Estimates, from a fitted model

Columns: ML-estimated volume per atom [Å³]; ML-estimated thermal conductivity k [W m⁻¹ K⁻¹]
GeK2O9Si3 (space group P63/m): 12.8, 2.9
SiTl12ZnO6F6: 20, 0.57
ErNi10Sn2 (space group P4/nmm): 13.1, 16
CO12S3Si: 12.8, 3.2
H6O6SrTi: 9.4, 1.1
SrH8C4Br2O2: 12.5, 1.3
BaC2O9V: 13.8, 1.9
H6N3Na2Rb: 12.4, 2.1
F3P2S2: 19.8, 1.8
NaCoC5O2F8H3: 11.9, 1.4
GaAgBr4O12: 15.3, 1.2
KH8VO8Cl2: 12.0, 1.3
VAgF7: 14.0, 1.5
CsO4W: 18.6, 1.3
Fe3O8Re: 10.7, 6.3
HfRhS3: 18.5, 4.9
NaO2RbZn: 15.9, 2.2
Tl6SCl4: 30, 0.38
La2NiIrO6: 12.3, 3.1
BrRu5Se5: 18.9, 2.6
Cl6H8N2Ti: 14.5, 1.4
Hg2VMnF7: 14.8, 1.1
H26Br2C26Se3F2 (space group P21): 11.3, 2.0
BBr2Ga2La3: 25, 4.8